Predictions of a model fitted to DFT for materials that may not exist (not calculations):

When Br3Mg2PSn in P-3m1 is calculated with ML-r²SCAN+rVV10, the density is 3.91 g/cm^3.
We ran ML-r²SCAN on BaBiIrO6 in P312 and found that its density is 6.95 g/cm^3.
We ran ML-r²SCAN on Cr3GeNi2 in Fd-3m and found that its density is 7.64 g/cm^3.
When Ba4Na10Sb2P6O29 in P212121 is calculated with ML-r²SCAN, the density is 3.94 g/cm^3.